Rough figures, taken from calculations and perturbed at random

formula, space group, system, theory, remark, transition level above valence band (+1/0) [eV]
monoclinic HfO2, P21/c, Hf vacancy, approximate HSE06, v_Hf(+1) can rearrange into a lower defect; the host may rearrange around v_Hf(+1); a lower state of v_Hf(+1) may be missing; the host may rearrange around v_Hf(0), 0.83